Tl3YAs2Se6 (space group C2/m) was studied in ML-r²SCAN+rVV10 shifted to the HSE06 gap, where its birefringence at 589 nm equals 0.46. FeCuAs2Br8F3 (space group C2/m) was studied in ML-r²SCAN+rVV10 shifted to the HSE06 gap, where its birefringence at 589 nm equals 0.53. MgTiO3 (space group R3c) was studied in ML-r²SCAN+U shifted to the HSE06 gap, where its birefringence at 589 nm equals 0.101. Within ML-r²SCAN+rVV10 shifted to the HSE06 gap, C4H14GaCo (space group Pnma) is found to have a birefringence at 589 nm of 0.037. Within ML-r²SCAN+rVV10 shifted to the HSE06 gap, TlBeLiCl4 (space group P2_1/m) is found to have a birefringence at 589 nm of 0.031. Within ML-r²SCAN shifted to the HSE06 gap + SOC, Rb5Ca5AgBi2P3 (space group Pc) is found to have a birefringence at 589 nm of 0.43. Within ML-r²SCAN shifted to the HSE06 gap, CaY2F8 (space group P4/mmm) is found to have a birefringence at 589 nm of 0.0087. K3CrBr6 (space group R-3c) was studied in ML-r²SCAN+U+rVV10 shifted to the HSE06 gap, where its birefringence at 589 nm equals 0.0094. Na8MnO6 (space group R-3) was studied in ML-r²SCAN+U shifted to the HSE06 gap, where its birefringence at 589 nm equals 0.0187. Within ML-r²SCAN+U shifted to the HSE06 gap, AgCuF3 (space group P1) is found to have a birefringence at 589 nm of 0.113. GeO (space group Pca2_1) was studied in ML-r²SCAN+rVV10 shifted to the HSE06 gap, where its birefringence at 589 nm equals 0.136. K2ThMo3O12 (space group C2/c) was studied in ML-r²SCAN shifted to the HSE06 gap, where its birefringence at 589 nm equals 0.037. Within ML-r²SCAN+rVV10 shifted to the HSE06 gap, EuCl3 (space group P21/m) is found to have a birefringence at 589 nm of 0.35. Within ML-r²SCAN+rVV10 shifted to the HSE06 gap, RbLaCdF6 (space group P-31c) is found to have a birefringence at 589 nm of 0.028. FGaI4 (space group I-4) was studied in ML-r²SCAN shifted to the HSE06 gap + SOC, where its birefringence at 589 nm equals 0.86. Within ML-r²SCAN+rVV10 shifted to the HSE06 gap, Rb4PuThSe6 (space group P-1) is found to have a birefringence at 589 nm of 0.45. RbMg(SeO4)2 (space group P-1) was studied in ML-r²SCAN shifted to the HSE06 gap, where its birefringence at 589 nm equals 0.133. Within ML-r²SCAN+U shifted to the HSE06 gap, RbCr5O8 (space group C2/m) is found to have a birefringence at 589 nm of 0.092. Within ML-r²SCAN+U+rVV10 shifted to the HSE06 gap, TlLiB2Br8 (space group C2/m) is found to have a birefringence at 589 nm of 0.030. Within ML-r²SCAN shifted to the HSE06 gap, Sn2PtO6 (space group Pnnm) is found to have a birefringence at 589 nm of 0.169. Within ML-r²SCAN+U shifted to the HSE06 gap, Ba3Mo(PO4)2 (space group Pmna) is found to have a birefringence at 589 nm of 0.045. Lu2Ti2O5Se2 (space group I4/mmm) was studied in ML-r²SCAN shifted to the HSE06 gap, where its birefringence at 589 nm equals 0.115. Within ML-r²SCAN+U shifted to the HSE06 gap, MgPAs2O7 (space group P2_1) is found to have a birefringence at 589 nm of 0.120. Within ML-r²SCAN+U shifted to the HSE06 gap, Cd3(PO4)2 (space group P21/c) is found to have a birefringence at 589 nm of 0.026. Within ML-r²SCAN+U shifted to the HSE06 gap, Sr2Ni(SeS3)3 (space group P-1) is found to have a birefringence at 589 nm of 0.68. Sr3Lu2IrO9 (space group P-3m1) was studied in ML-r²SCAN shifted to the HSE06 gap, where its birefringence at 589 nm equals 0.204. Within ML-r²SCAN+rVV10 shifted to the HSE06 gap, RbTbS2 (space group R-3m) is found to have a birefringence at 589 nm of 0.115. SrCoSi2O6 (space group C2/c) was studied in ML-r²SCAN+U shifted to the HSE06 gap, where its birefringence at 589 nm equals 0.026. Li6Co2Pb3O8 (space group P2_1/m) was studied in ML-r²SCAN+U shifted to the HSE06 gap, where its birefringence at 589 nm equals 0.099. NaSc2NbN4 (space group Fmm2) was studied in ML-r²SCAN shifted to the HSE06 gap, where its birefringence at 589 nm equals 0.37. RbRe3Se4Cl2 (space group P-1) was studied in ML-r²SCAN+rVV10 shifted to the HSE06 gap, where its birefringence at 589 nm equals 0.29.